Surrogate-model predictions

1. monoclinic HfO2, Ta substituting for Hf as a nearest neighbour of Ti occupying one Hf site: ML-estimated HSE06 binding energy for E_F pinned at mid-gap 0.08 eV